Approximate values from a learned model for real and hypothetical materials

With ML-r2SCAN+rVV10 with HSE06 band edges, we obtain for cubic ZnGa2O4 (111)/6H SiC (0001)B a barrier height for electrons going from the substrate to the film of -1.52 eV. Calculations on orthorhombic Ag3PSe4 (010)/cubic SrTiO3 (110) with ML-r2SCAN+rVV10 with HSE06 band edges yield a barrier height for electrons going from the substrate to the film of -0.33 eV. With ML-r2SCAN+rVV10 with HSE06 band edges, we obtain for cubic CdTe (110)/spinel ZnCr2O4 (100) a barrier height for electrons going from the substrate to the film of -1.40 eV. With ML-r2SCAN+rVV10 with HSE06 band edges, we obtain for orthorhombic OsP2 (101)/Th3P4-type Th3As4 (100) a barrier height for electrons going from the substrate to the film of 0.69 eV. With ML-r2SCAN+rVV10 with HSE06 band edges, we obtain for cubic PbS (100)/cubic La2O3 (110) a barrier height for electrons going from the substrate to the film of -2.17 eV. With ML-r2SCAN+rVV10 with HSE06 band edges, we obtain for rhombohedral RbTmS2 (10-14)/tetragonal FeGa3 (001) (remark: 4f levels left out) a barrier height for electrons going from the substrate to the film of 0.56 eV. With ML-r2SCAN+rVV10 with HSE06 band edges, we obtain for tetragonal Zr3GeO8 (001)/rhombohedral ZnTiO3 (10-14), lattice match 2 a barrier height for electrons going from the substrate to the film of 0.57 eV. With ML-r2SCAN+rVV10 with HSE06 band edges, we obtain for Pbam Pb3O4(100) on Fm-3m Ar(111) a barrier height for electrons going from the substrate to the film of -3.94 eV.